ML-DFT (r2SCAN) gives Sr₆Pd₆CuGa₁₆ (No. 99) a magnitude of the spin polarization at the Fermi level of 2.7 %.
ML-DFT (r2SCAN) gives Fe₅CoSi₃ (No. 38) a magnitude of the spin polarization at the Fermi level of 36.3 %.
ML-DFT (r2SCAN) predicts that Ta₃TiCr₄B₃SbN₆ (No. 63) has a magnitude of the spin polarization at the Fermi level of 0.8 %.
ML-r²SCAN+rVV10 predicts that Ta₃Mo₂As₂ (No. 65) has a magnitude of the spin polarization at the Fermi level of 1.3 %.